Within ML-r²SCAN+rVV10, MgCu₄Sn₂HgTe₆S₂ [Cmc2₁, No. 36] is found to have a F_vib including zero-point energy at 100 K of 16.9 meV per atom.
Within ML-r²SCAN+U, CaAl2O(PO4)2 [Pnma] is found to have a F_vib including zero-point energy at 100 K of 95.8 meV per atom.
CaZnAsF [P4mm, No. 99] was studied in ML-r2SCAN meta-GGA, where its F_vib including zero-point energy at 100 K equals 30.2 meV per atom.
Within ML-r2SCAN meta-GGA, BaGe₂B₂O₈ [Pnma, No. 62] is found to have a F_vib including zero-point energy at 100 K of 91.7 meV per atom.
Within ML-r2SCAN meta-GGA, pyrite-type platinum diarsenide is found to have a F_vib including zero-point energy at 100 K of 33.4 meV per atom.
Within ML-r2SCAN meta-GGA, LiSiBSeS₅ [Cc, No. 9] is found to have a F_vib including zero-point energy at 100 K of 52.3 meV per atom.
BiCoNbO₆ [P4₂nm, No. 102] was studied in ML-r²SCAN+U, where its F_vib including zero-point energy at 100 K equals 61.9 meV per atom.
orthorhombic antiperovskite Ba₃SiO was studied in ML-r2SCAN meta-GGA, where its F_vib including zero-point energy at 100 K equals 15.5 meV per atom.
ordered Nd₂S₂.₅Se₀.₅ [C2/m, No. 12] was studied in ML-r²SCAN+rVV10, where its F_vib including zero-point energy at 100 K equals 25.8 meV per atom.
CsPrMo2O8 [P4/nnc] was studied in ML-r2SCAN meta-GGA, where its F_vib including zero-point energy at 100 K equals 61.4 meV per atom.
Ir2O2F3 [C2/c] was studied in ML-r2SCAN meta-GGA, where its F_vib including zero-point energy at 100 K equals 65.4 meV per atom.
Within ML-r²SCAN+rVV10, CuInBi₄Te₈ [P-42m, No. 111] is found to have a F_vib including zero-point energy at 100 K of 5.0 meV per atom.
Within ML-r2SCAN meta-GGA, TlPrW2O8 [P4/nnc] is found to have a F_vib including zero-point energy at 100 K of 60.7 meV per atom.
TaNi₃ [Pm-3m, No. 221] was studied in ML-r2SCAN meta-GGA, where its F_vib including zero-point energy at 100 K equals 29.6 meV per atom.
Within ML-r²SCAN+rVV10, KCdSb [F-43m] is found to have a F_vib including zero-point energy at 100 K of 8.5 meV per atom.
Cu₂MoCrO₄ [P-3m1, No. 164] was studied in ML-r²SCAN+U, where its F_vib including zero-point energy at 100 K equals 64.2 meV per atom.